Machine-learning estimates for possibly hypothetical materials (not calculations).

Within ML-HSE06 on a learned potential's paths, vacancy-mediated Ti self-diffusion in TiSiO4 in Cmc21 (ion charge: 3, path: the easiest) is found to have a migration barrier of 2.2 eV.
O migration by the vacancy mechanism in LaCdPO in Pma2 (charge: -2, path: the easiest) was studied in ML-r2SCAN on a learned potential's paths, where its migration barrier equals 1.4 eV.
Vacancy-mediated Sm self-diffusion in Sm2Si2O7 in P21/c (ion charge: 3, path: the easiest) was studied in ML-HSE06 on a learned potential's paths, where its migration barrier equals 1.9 eV.
Interstitial Cu (Cu(i)) diffusion in GaCu2O2 in I41/amd (ion charge: 1, path: the easiest) was studied in ML-r2SCAN on a learned potential's paths, where its migration barrier equals 0.1 eV.
Vacancy-mediated N self-diffusion in BN in F-43m (ion charge: -3, path: the easiest) was studied in ML-r2SCAN on a learned potential's paths, where its migration barrier equals 4.6 eV.
Sn migration by the vacancy mechanism in Ca3Au8Sn in R3m (path: the easiest) was studied in ML-r2SCAN on a learned potential's paths, where its migration barrier equals 1.5 eV.
Within ML-HSE06 on a learned potential's paths, vacancy-mediated Ta self-diffusion in Mg3CrTa3N8 in R-3m (ion charge: 2, path: the easiest) is found to have a migration barrier of 2.9 eV.
Within ML-r2SCAN+U on a learned potential's paths, vacancy-mediated O self-diffusion in Sr2NiMoO6 in Fm-3m (ion charge: -2, path: the easiest) is found to have a migration barrier of 1.0 eV.